# Predictions of a model fitted to DFT for materials that may not exist (not calculations)

crystal, space group, method, interband part of Im ε(ω) at a photon energy of 2 eV
Cu2GaLa6, Immm, ML-r²SCAN, 19.2
Ga3GeRh2Sc3, P-62m, ML-r²SCAN, 22.6
AuBa6Rh, R-3, ML-r²SCAN, 9.4
MnV2Ni, P4mm, ML-r²SCAN, 28.1
La7Ga2Sb, I4/mmm, ML-r²SCAN, 20.0
SrNiSb, P63mc, ML-r²SCAN, 8.7
Rh2ScSn2, I4/mmm, ML-r²SCAN, 16.5
Mg2RuY6, C2/m, ML-r²SCAN, 15.7